Compound; Theory; Remark; Estimated Eg (with band tails) [eV]
melt-quenched amorphous GeSrAlOx (Ge:Sr:Al = 50:28:22); ML-r2SCAN; a learned potential made the glass; 3.75